Formula & Method & Remark & Interlayer separation energy [J/m2] \\
\hline
bilayer VTe3 & ML-r²SCAN+rVV10 & this method failed a lab check & 0.378 \\
bilayer LuHBr & ML-r²SCAN+rVV10 & this method failed a lab check & 0.233 \\
bilayer VF$_{4}$ & ML-r²SCAN+rVV10 & this method failed a lab check & 0.268 \\
bilayer LiOH & ML-r²SCAN+rVV10 & this method failed a lab check & 0.307 \\
bilayer TaOsSe$_{4}$ & ML-r²SCAN+rVV10 & this method failed a lab check & 0.356 \\
bilayer MoZnSeO6 & ML-r²SCAN+rVV10 & this method failed a lab check & 0.497 \\
bilayer Nb2PdS6 & ML-r²SCAN+rVV10 & this method failed a lab check & 0.350 \\
bilayer ZrSeO$_{3}$ & ML-r²SCAN+rVV10 & this method failed a lab check & 0.354 \\
bilayer BiMn$_{2}$S$_{3}$ & ML-r²SCAN+rVV10 & this method failed a lab check & 0.451 \\
bilayer GeBi2Se4 & ML-r²SCAN+rVV10 & this method failed a lab check & 0.302 \\
bilayer CuInP$_{2}$Te$_{6}$ & ML-r²SCAN+rVV10 & this method failed a lab check & 0.296 \\
bilayer WSSe & ML-r²SCAN+rVV10 & this method failed a lab check & 0.353 \\
bilayer HfS$_{2}$ & ML-r²SCAN+rVV10 & this method failed a lab check & 0.273 \\
CsZn5Cl11 bilayer & ML-r²SCAN+rVV10 & this method failed a lab check & 0.248 \\
bilayer BiOI & ML-r²SCAN+rVV10 & this method failed a lab check & 0.270 \\
bilayer MnSeO$_{4}$ & ML-r²SCAN+rVV10 & this method failed a lab check & 0.414 \\